Estimated by a model fitted to DFT

compound  space group  system  theory  remark  result
polar orthorhombic HfO2  -  interstitial H next to interstitial Ni  ML-estimated HSE06  shallow levels aren't counted  +1/-1 charge-state transition energy above the VBM 3.96 eV
β-Ga2O3  C2/m  nearest-neighbor pair of Li replacing a Ga atom and La on the Ga site  ML-estimated HSE06  shallow levels aren't counted  transition level above valence band (+1/0) 1.17 eV
wurtzite GaN  -  Fe-on-Ga substitution with a single Hf atom replacing Ga as its nearest neighbour  ML-estimated HSE06  shallow levels aren't counted  transition level above valence band (+1/0) 2.14 eV
beta-Si3N4  P63/m  first-neighbour pair formed by the Zn_Si substitutional defect and Na at a site normally held by Si  ML-estimated HSE06  shallow levels aren't counted  ε(-2/-3) − E_V 2.27 eV